{"compound": "intermetallic AgAu₂Al", "space_group": "Pmmm", "method": "ML-r2SCAN meta-GGA", "intraband plasma frequency [eV]": 7.71}
{"compound": "intermetallic Zr₅PdBi₃", "space_group": "P6₃/mcm", "method": "ML-r2SCAN meta-GGA", "intraband plasma frequency [eV]": 2.79}
{"compound": "scandium niobium rhodium nitride (Sc₅Nb₁₀Rh₄N₆)", "space_group": "Cmme", "method": "ML-r2SCAN meta-GGA", "intraband plasma frequency [eV]": 2.58}
{"compound": "ThAsS", "space_group": "P4/nmm", "method": "ML-r²SCAN, from the Fermi surface", "mean plasma frequency [eV]": 5.12}
{"compound": "intermetallic NbCoAl₂", "space_group": "P4/mmm", "method": "ML-r2SCAN meta-GGA", "intraband plasma frequency [eV]": 4.33}
{"compound": "PdCr2Se4", "space_group": "Pca21", "method": "ML-r²SCAN+rVV10", "intraband plasma frequency [eV]": 1.77}
{"compound": "intermetallic CaIr₂Sc₉", "space_group": "P6/mmm", "method": "ML-r2SCAN meta-GGA", "intraband plasma frequency [eV]": 1.80}
{"compound": "Zr3Ir", "space_group": "C2/m", "method": "ML-r2SCAN meta-GGA", "intraband plasma frequency [eV]": 3.25}
{"compound": "BaSZn₂In", "space_group": "Imm2", "method": "ML-r2SCAN meta-GGA", "intraband plasma frequency [eV]": 4.11}
{"compound": "RhRuSc₆La₆Sr₁₀", "space_group": "Cmmm", "method": "ML-r2SCAN meta-GGA", "intraband plasma frequency [eV]": 1.54}
{"compound": "intermetallic Fe₆RhAu", "space_group": "Cmmm", "method": "ML-r2SCAN meta-GGA", "intraband plasma frequency [eV]": 5.47}
{"compound": "intermetallic Ba₅RhAu₉", "space_group": "Cm", "method": "ML-r2SCAN meta-GGA", "Drude plasma frequency calculated with r2SCAN [eV]": 2.46}
{"compound": "titanium copper indium nitride (Ti₄CuInN₂)", "space_group": "P6mm", "method": "ML-r2SCAN meta-GGA", "intraband plasma frequency [eV]": 2.70}
{"compound": "TaW3Mo4", "space_group": "Pmmm", "method": "ML-r2SCAN meta-GGA", "intraband plasma frequency [eV]": 7.03}
{"compound": "intermetallic Sc₄Zn₃Ga₂", "space_group": "C2/m", "method": "ML-r2SCAN meta-GGA", "intraband plasma frequency [eV]": 2.78}
{"compound": "scandium zirconium nitride (ScZr₂N₃)", "space_group": "P4/nmm", "method": "ML-r2SCAN meta-GGA", "intraband plasma frequency [eV]": 6.53}
{"compound": "intermetallic Sr₃CaPd₈", "space_group": "R3m", "method": "ML-r2SCAN meta-GGA", "intraband plasma frequency [eV]": 3.09}
{"compound": "NbCoIrAl", "space_group": "Pmmm", "method": "ML-r2SCAN meta-GGA", "intraband plasma frequency [eV]": 3.76}
{"compound": "intermetallic Pt₉Sn₂Bi", "space_group": "P4/mmm", "method": "ML-r2SCAN meta-GGA", "intraband plasma frequency [eV]": 2.39}
{"compound": "Sr8Co6NiAg6", "space_group": "P6mm", "method": "ML-r2SCAN meta-GGA", "intraband plasma frequency [eV]": 1.71}
{"compound": "K2Bi3", "space_group": "I4/mmm", "method": "ML-r²SCAN+rVV10", "intraband plasma frequency [eV]": 5.34}
{"compound": "erbium zirconium silicide (Er₂Zr₃Si₅)", "space_group": "P4/mnc", "method": "ML-r2SCAN meta-GGA", "intraband plasma frequency [eV]": 2.20}
{"compound": "gold niobium telluride (AuNb₂Te₆)", "space_group": "C2/m", "method": "ML-r²SCAN+rVV10, from the Fermi surface", "mean plasma frequency [eV]": 2.09}
{"compound": "Ge₅Ba₇", "space_group": "C2/m", "method": "ML-r2SCAN meta-GGA", "intraband plasma frequency [eV]": 0.82}